# ML estimates for possibly hypothetical materials (not first-principles results)

When GaGeIrNb₂O₁₁ (P2₁, No. 4) is calculated with ML-r2SCAN, the formation enthalpy is -2.1 eV/atom.